tetragonal AlCo2Si [P4/mmm] by ML-r2SCAN => ε″ (interband, 0.5 eV) 14
Ti3Fe8Ga [R3m] by ML-r2SCAN => ε″ (interband, 0.5 eV) 65
orthorhombic WSbIn [Pnma] by ML-r2SCAN => ε″ (interband, 0.5 eV) 27
Ti4C2CuSe [P-6m2] by ML-r2SCAN => ε″ (interband, 0.5 eV) 62
tetragonal ZnPdYSi2 [I-4m2] by ML-r2SCAN => ε″ (interband, 0.5 eV) 15
tetragonal CuRh5Sc2B2 [P4/mbm] by ML-r2SCAN => ε″ (interband, 0.5 eV) 61
rhombohedral Ir4FeTi3 [R-3m] by ML-r2SCAN => ε″ (interband, 0.5 eV) 52
tetragonal ZrLiGe [P4/nmm] by ML-r2SCAN => ε″ (interband, 0.5 eV) 20
orthorhombic Co4FeTh [Cmmm] by ML-r2SCAN => ε″ (interband, 0.5 eV) 70
trigonal Hf3SrSb2Bi2 [P3m1] by ML-r2SCAN => ε″ (interband, 0.5 eV) 23
Sc3Ti16Ir9Pt16 [Immm] by ML-r2SCAN => ε″ (interband, 0.5 eV) 60
monoclinic Au2AgGe4 [C2/m] by ML-r2SCAN => ε″ (interband, 0.5 eV) 91
AgInTe [F-43m] by ML-r2SCAN => ε″ (interband, 0.5 eV) 17
tetragonal Ni13Ru9Ca4 [P4/nmm] by ML-r2SCAN => ε″ (interband, 0.5 eV) 96
tetragonal OsIrFeO [P4/nmm] by ML-r2SCAN => ε″ (interband, 0.5 eV) 44
ZrPd7Si2 [I4/mmm] by ML-r2SCAN => ε″ (interband, 0.5 eV) 22